Predictions of a model fitted to DFT for possibly hypothetical materials (not first-principles results)

Mo₁₆Ni₉Al₃ (R-3m) by ML-r2SCAN -> predicted bandgap energy 0.00 eV
melt-quenched amorphous In₀.₆₉Ge₀.₁₆Al₀.₁₁Sn₀.₀₄O₁.₆ by ML-r2SCAN+rVV10 (remark: a learned potential made the glass) -> formation energy relative to the pure elements -1.93 eV atom⁻¹
monolayer PtS2 on PtTe by ML-r2SCAN+rVV10 -> unrelaxed work of separation W_sep 0.34 J/m2
SnInSrH (P3m1) by ML-r2SCAN+rVV10 -> average electron effective mass 0.189 m_0